A fitted model's guesses (not first-principles results).

We ran ML-r²SCAN on PdPt4Ag (P4/mmm) and found that its reflectance at 650 nm is 75.2 %. When TaAl8 (I4/mmm) is calculated with ML-r²SCAN, the reflectance at 650 nm is 72.6 %. When AcCdGa3 (I-4m2) is calculated with ML-r²SCAN, the reflectance at 650 nm is 58.3 %. We ran ML-r²SCAN on NbTa4Si2 (Cmmm) and found that its reflectance at 650 nm is 55.3 %. When SrCa2Al2Zn3 (P-6) is calculated with ML-r²SCAN, the reflectance at 650 nm is 62.3 %. We ran ML-r²SCAN on YAlB4 (Pbam) and found that its reflectance at 650 nm is 48.6 %. We ran ML-r²SCAN on Ce2AuP3 (Pnma) and found that its reflectance at 650 nm is 45.6 %. We ran ML-r2SCAN+rVV10 on CsCl-type ScSb and found that its reflectance at 650 nm is 43.0 %. When ScMg2In3 (Cmc21) is calculated with ML-r²SCAN, the reflectance at 650 nm is 69.4 %. We ran ML-r2SCAN+rVV10 on BaCaGe4Sb4 (P1) and found that its reflectance at 650 nm is 48.4 %. We ran ML-r²SCAN on Mn4Al3Sn (P4/nmm) and found that its reflectance at 650 nm is 55.1 %. We ran ML-r²SCAN on Al6Zn6Ni14Pt7 (P63/m) and found that its reflectance at 650 nm is 63.6 %. We ran ML-r²SCAN on Ba8Sr2InAg3 (C2/m) and found that its reflectance at 650 nm is 58.6 %. We ran ML-r²SCAN on CoTa4 (I4/m) and found that its reflectance at 650 nm is 60.9 %. When La2Sc2Pb2O (I4/mmm) is calculated with ML-r²SCAN, the reflectance at 650 nm is 44.4 %. When Hf6MgCuPd (I-4m2) is calculated with ML-r²SCAN, the reflectance at 650 nm is 57.8 %. We ran ML-r²SCAN on Au6ZnGa2 (C2/m) and found that its reflectance at 650 nm is 77.9 %. We ran ML-r²SCAN on CoCuAs (P4/nmm) and found that its reflectance at 650 nm is 48.6 %. We ran ML-r²SCAN on Sm2Hf6PdRh11 (P-6m2) and found that its reflectance at 650 nm is 54.9 %. We ran ML-r²SCAN on Pt2CuGa (Pmm2) and found that its reflectance at 650 nm is 59.4 %. We ran ML-r²SCAN on Y3Rh2Ir (C2/m) and found that its reflectance at 650 nm is 58.1 %. We ran ML-r²SCAN on Ba2Sr3Si4 (P21/c) and found that its reflectance at 650 nm is 38.2 %. We ran ML-r²SCAN on Ti4AlCrGa2 (Pm) and found that its reflectance at 650 nm is 53.6 %. We ran ML-r²SCAN on Fe2Ni13Sb3N (R-3m) and found that its reflectance at 650 nm is 58.4 %.